A machine-learned model estimated all of the following values to approximate the stated functional; they are not calculations or measurements. Some random noise has been added.

Modelling the Ta_i–Pt_i center in zinc blende GaAs (F-43m) with ML-predicted HSE06, one finds that the pair binding energy (> 0 is attractive) for neutral pair from neutral constituents is 1.2 eV.
In this work, the E_bind (> 0 is attractive) for neutral pair from neutral constituents for a Si–Si defect pair (SiO–SiO) in anatase TiO2 (#141) at the ML-predicted HSE06 level is -2.5 eV.
The binding energy E$_{b}$ (neutral pair from neutral constituents, positive means attraction) obtained with ML-predicted HSE06 for Sn$_{Mo}$–Co$_{Mo}$ in molybdenite (molybdenum disulphide) (P6$_{3}$/mmc) is 0.72 eV.
The E_bind (isolated defects minus complex) for neutral defects obtained with ML-predicted HSE06 for a vacancy of Al next to Bi on Al's site in α-Al2O3 (R-3c) is about 6.7 eV.
As for the hydrogen-titanium pair (H_O–Tiᵢ) in alpha-aluminium oxide, the binding energy (positive if they attract) (between neutral defects) with ML-predicted HSE06 comes out at 2.1 eV.
